Estimates, from a fitted model

# ML-estimated direct gap E_g^d [eV]
Mo10Gd6O39 = 4.37
Cs2ZnSe2O6 = 5.69
CrSe3 = 0.72
FeP3Se9 = 1.16
Ge0.57Sn0.43Se = 1.01
Fe0.96Mn0.04N0.87O0.1 = 0.87
GeTe0.95Se0.05 = 0.38
In6AsSe10 = 1.80
rhombohedral Ag3As0.17Sb0.83S3 (R3c, No. 161) = 1.94
PdCs2N2 = 1.74
NiRb2C2 = 2.13
MoLaN3 = 1.91
In2CN2O2 = 4.05
La2H16Se3O20 = 6.46
RhSrCl2 = 2.66
BaLaCuS3 = 2.44